## gallium(010)/dititanium nitride (111) interface
ML-r2SCAN+rVV10 results
remark: this method failed a lab check
reversible work per unit area to separate the interface into two free surfaces: 2.25 J/m2

## ZnxCd1−xTe (x = 0.0625)/Hg0.3125Mg0.6875Se0.3125Te0.6875 heterojunction, coherently strained to (001)-oriented Zn0.1875Cd0.8125Te
ML-HSE06+SOC results
remark: this method failed a lab check
conduction band offset (Hg0.3125Mg0.6875Se0.3125Te0.6875 relative to Zn0.0625Cd0.9375Te): -0.11 eV

## Al6TcSi16SnO48 in P1, triclinic
ML-r2SCAN+rVV10 results
G: 41.9 GPa

## bilayer of PtS3
ML-r2SCAN+rVV10 results
remark: this method failed a lab check
energy per unit area required to separate the layers: 0.327 J/m2